Estimates, from a fitted model

Each compound, then its ML-estimated thermal conductivity [W/(m K)]
R$\bar{3}$ GeFeN$_3$: 18.9
Tl$_2$V$_3$Ag$_3$S$_{12}$: 0.63
C$_7$H$_7$Cl$_5$Pd: 2.50
Y$_3$Dy$_5$O$_{12}$: 6.6
SrGa$_2$GeSe$_6$: 0.70
YbSi2Bi2: 3.20
Cd$_2$Si: 7.4
K$_3$Bi$_2$I$_6$Cl$_3$: 0.276
hafnium monosulfide: 22.7
P3221 Ge0.75Ti0.25O2: 4.30
P$\bar{1}$ Nd$_5$GaO$_9$: 2.50
KAg$_2$FeO$_3$: 1.29
K2AgSb0.8N0.2: 0.91
SmGePd: 8.1
YPtSe: 8.9
Mn$_3$Ge$_2$Se$_6$: 2.73
P63/m Ho2Pd12As7: 7.2
BaSb$_4$Au$_2$: 2.05
CsAl$_5$S$_8$: 1.63
C2/m Au$_{1.9}$Al$_{0.1}$O$_3$: 8.4
FeNbSn: 8.0
CsAg$_9$Te$_5$: 0.187
Mg$_{0.05}$Cd$_{0.95}$H$_6$C$_2$: 2.24
Zn$_3$In$_2$As$_4$: 2.55
Si3.99Sn0.01P2.65: 11.4
Ag$_2$SiS$_3$: 0.274
Zr$_3$Ni$_3$P$_4$: 7.6
NaSiH5: 2.46
Ia$\bar{3}$d Co$_{2.88}$Fe$_{0.09}$Mn$_{0.0288}$Cu$_{0.0012}$Ga$_2$Ge$_3$O$_{12}$: 4.55
Ho$_4$Zr$_4$WO$_{16}$: 1.94
Bi2FeIn: 5.3
F$\bar{4}$3m TiRhSb: 14.4